Task: estimate the ML-r2SCAN+U and HSE06 result for Sr2HfZrMn2O10 [C2/c].
Answer: ε(0) 19.0

Q: What does ML-r²SCAN give for BaZn3GeAs2O8 [I-4m2]?
A: The ε(0) is 10.0.

Task: estimate the ML-r2SCAN+U and HSE06 result for AgMoF6 [P-1].
Answer: ε(0) 6.24

Task: estimate the ML-r2SCAN and r2SCAN+rVV10 result for BaMg2S3 [P-3m1].
Answer: ε(0) 18.0

Q: What does ML-r2SCANh give for ZnGa18P18S [R3]?
A: The ε(0) is 10.9.

Q: What does ML-r2SCAN and r2SCAN+rVV10 give for InPo2As2Au [P-1]?
A: The ε(0) is 20.2.

Q: What does ML-r²SCAN give for MgGa2SiAs4 [I-42m]?
A: The ε(0) is 12.5.

Task: estimate the ML-r2SCAN and r2SCAN+rVV10 result for In2AlAsP2 [I-4m2].
Answer: ε(0) 11.7

Task: estimate the ML-PBEsol+U result for GaSeO4 [Cmmm].
Answer: ε(0) 32.4

Q: What does ML-r2SCAN+U and HSE06 give for FeAlRh2O6 [P1]?
A: The ε(0) is 14.0.

Q: What does ML-PBEsol+U give for Hf6Pt3O16 [P2_1/c]?
A: The ε(0) is 22.9.

Q: What does ML-HSE06 give for Na2LiInAs2 [Ibam]?
A: The ε(0) is 16.6.

Q: What does ML-r²SCAN give for Rb2LiAsO4 [Cmc2_1]?
A: The ε(0) is 7.0.

Task: estimate the ML-r²SCAN result for Ba2Al2Se5 [Pbca].
Answer: ε(0) 11.0

Task: estimate the ML-r2SCANh result for Rb2SeO4 (rubidium selenate) [Pnma].
Answer: ε(0) 6.6

Task: estimate the ML-PBEsol+U result for Ag3AsO4 (silver arsenate) [C2/c].
Answer: ε(0) 10.2

Q: What does ML-r2SCAN and r2SCAN+rVV10 give for ZnS2O6Cl2 [P-3]?
A: The ε(0) is 4.97.

Q: What does ML-r2SCAN+U and HSE06 give for RbGdNiO3 [Cmcm]?
A: The ε(0) is 11.5.

Q: What does ML-r2SCAN+rVV10 give for MgCd3S4 [P-43m]?
A: The ε(0) is 8.1.

Q: What does ML-r²SCAN give for Y3TiO5(OH)3 [P2_1/m]?
A: The ε(0) is 13.4.

Task: estimate the ML-r2SCAN+U result for K4WO5 [I4].
Answer: ε(0) 8.9

Q: What does ML-r²SCAN give for LiAlAg6SeS16 [Pbcn]?
A: The ε(0) is 11.0.

Q: What does ML-r²SCAN give for TbSm2Zn3N3O3 [R-3m]?
A: The ε(0) is 20.8.

Q: What does ML-r2SCAN+U and HSE06 give for AlCr(PO4)2 [P2_1/m]?
A: The ε(0) is 6.51.

Task: estimate the ML-r2SCAN and r2SCAN+rVV10 result for Ca4SbNPo [P1].
Answer: ε(0) 17.4

Task: estimate the ML-r²SCAN result for KPrPdO3 [C2/m].
Answer: ε(0) 13.0

Task: estimate the ML-r²SCAN result for PbF2 [P212121].
Answer: ε(0) 24.2

Task: estimate the ML-r2SCANh result for Li2SrSnTe4 [I-42m].
Answer: ε(0) 12.3

Task: estimate the ML-r2SCAN+D4 result for Gd2As2O5S [I-42m].
Answer: ε(0) 16.0

Q: What does ML-r2SCAN and r2SCAN+rVV10 give for PdSiS3 [C2/m]?
A: The ε(0) is 7.7.

Task: estimate the ML-r²SCAN result for K2HfF6 (potassium hexafluorohafnate) [P-3m1].
Answer: ε(0) 8.4

Task: estimate the ML-r²SCAN result for Ba3Sc2MoO9 [P-3m1].
Answer: ε(0) 41.4